ML-r2SCAN gives tetragonal Y2CoZnC (space group No. 123) a B/G ratio of 1.67.
ML-r2SCAN+rVV10 predicts that orthorhombic C4N2Se2ICl (space group No. 62) has a m*_h,∥c of 2.90 mₑ.
ML-r2SCAN+U predicts that orthorhombic Cu2NiTeO6 (space group No. 73) has a second-order elastic constant C44 of 67.5 GPa.
ML-r2SCAN predicts that tetragonal Zn2Ga2Bi (space group No. 127) has a lowest-energy plasmon of 12.7 eV.